A fitted model's guesses for real and hypothetical materials (not calculations).

[ML-DFT-r2SCAN] DyNb14Ge2Rh2 in I41/amd: B/G = 2.53
[ML-r2SCAN+rVV10] hexagonal Hg3AsSe4I in #186: B/G = 1.95
[ML-r2SCAN+U] Na2Ni(NO3)4 in Cc: B/G = 2.31
[ML-DFT-r2SCAN] triclinic potassium beryllium oxide K10Be4O9 in #2: B/G = 2.51
[ML-DFT-r2SCAN] RbSrIn9O15 in R3c: B/G = 2.92
[ML-r2SCAN+rVV10] rhombohedral Sr3As2S8 in #167: B/G = 3.67
[ML-DFT-r2SCAN] CsCuF3 in Pnma: B/G = 2.13
[ML-DFT-r2SCAN] orthorhombic calcium magnesium silver nitride CaMg3Ag16N8 in #47: B/G = 3.18
[ML-DFT-r2SCAN] tetragonal strontium nickel antimonide Sr5Ni2Sb in #140: B/G = 1.85
[ML-DFT-r2SCAN] rhombohedral intermetallic NiCu2Al3 in #166: B/G = 1.88
[ML-DFT-r2SCAN] Sn6AgGa2 in Ima2: B/G = 3.28
[ML-DFT-r2SCAN] tetragonal intermetallic CrNi6In in #121: B/G = 2.16
[ML-DFT-r2SCAN] Cu2Ag8In in C2/m: B/G = 3.84
[ML-DFT-r2SCAN] BaVC in P4/nmm: B/G = 2.16
[ML-DFT-r2SCAN] monoclinic radium neodymium palladium oxide RaNd2PdO5 in #8: B/G = 2.28
[ML-r2SCAN+rVV10] tetragonal Ni5HgSbP5Ir3 in #99: B/G = 2.82